# Learned estimates of DFT results (not calculations)

1. Fr2AmCl6 [I4/mmm]: ML-r²SCAN+rVV10 formation energy from the elements -2.18 eV/atom
2. Ti4IrN2 [Cmcm]: ML-DFT-r2SCAN intraband plasma frequency 3.24 eV
3. ordered Mg0.25Zn0.75Te(010) surface [Pmn2_1], from the bulk band edges: ML-DFT-HSE06 IP 5.81 eV
4. ordered K1.5Rb1.5S2 [Pbca]: ML-vdW-DF3-opt2 estimated electronic band gap 1.61 eV
5. C19H20Ru [P-1], temperature: 300: ML-DFT-r2SCAN mean κ_lat at 300 K with no phonon–isotope scattering (r2SCAN phonon BTE) 1.87 W m⁻¹ K⁻¹
6. Y2Zr2O2N2I3F [C2/m]: ML-r²SCAN+rVV10 formation energy from the elements -2.60 eV/atom
7. rhombohedral PtTe (0001)/tetragonal Ba4Sb2O (001) contact: ML-r²SCAN+rVV10 with HSE06 band edges (remark: this method failed a lab check) Schottky barrier height for electrons 0.93 eV
8. 1L ZrSe2 supported on Re (10-10): ML-r²SCAN+rVV10 unrelaxed work of separation W_sep 1.93 J m⁻²
9. hexagonal AuSn (10-11) grown on fcc Cu (110), fit 2: ML-r²SCAN+rVV10 (remark: this method failed a lab check) work of separation 2.48 J m⁻²
10. Ni2ZnAl5 [C2221], (010) surface: ML-DFT-r2SCAN vacuum work function 4.44 eV
11. Hf2Sn4Mo3O18 [P321]: ML-r²SCAN+U and PBEsol+U high-frequency dielectric constant 5.49
12. AcPO4 [Imma]: ML-DFT-HSE06 high-frequency dielectric constant 2.91
13. 1L PdSe2 supported on Pd (110): ML-r²SCAN+rVV10 unrelaxed work of separation W_sep 1.90 J m⁻²
14. TiNbGa [P6_3/mmc]: ML-DFT-r2SCAN intraband plasma frequency 3.29 eV
15. Hf3Co gate on SiO2: ML-DFT-r2SCAN (remark: a learned potential made the glass; this method failed a lab check) effective metal work function 3.65 eV
16. LaHIBr [R3m]: ML-r²SCAN+rVV10 valence-band hole effective mass 1.86 m_0